Machine-learning estimates, not calculations

When Ge on Si's site next to interstitial vanadium (V, which isn't a vacancy) in 3C-SiC [F-43m] is calculated with ML-predicted HSE (remark: shallow levels aren't counted), the (0/1+) thermodynamic transition level above the valence band edge is 2.01 eV.
When a La atom occupying a Hf site paired with an O atom at an interstitial site in Hf0.5Zr0.5O2 in hafnia's polar orthorhombic form, with Hf and Zr in alternate (001) planes is calculated with ML-HSE06 (remark: shallow levels aren't counted), the +2/+1 level, VBM-referenced is 0.65 eV.
When the 1NN complex of substitutional O on the F site with In on the Ca sublattice in fluorite CaF2 is calculated with estimated HSE06 (remark: shallow levels aren't counted), the position of the +1/0 level above the VBM is 3.1 eV.
We ran estimated HSE06 on the Al vacancy paired with a vacancy on the Al sublattice at nearest-neighbour distance in wurtzite AlN [P63mc] (remark: shallow levels aren't counted) and found that its energy of the +1/0 transition above the valence band top is 1 eV.
When N substituting for O directly beside the Na-on-In substitution in bixbyite In2O3 [Ia-3] is calculated with ML-predicted HSE06 (remark: shallow levels aren't counted), the transition level above valence band (+3/+2) is 1.33 eV.
When the first-neighbour pair formed by Cl at a site normally held by O and the W-on-Ga substitution in monoclinic Ga2O3 is calculated with ML-predicted HSE06 (remark: shallow levels aren't counted), the E(+4/+3) − E_VBM is 1.45 eV.
We ran ML-HSE06 on the Cr_i-F_i complex in diamond cubic Si (remark: shallow levels aren't counted) and found that its E(+2/0) − E_VBM is 0.24 eV.
When S occupying one O site immediately neighbouring a single Ba atom replacing Al in α-Al2O3 is calculated with ML-estimated HSE06 (remark: shallow levels aren't counted), the transition level for +5/+4 relative to the VBM is 0.27 eV.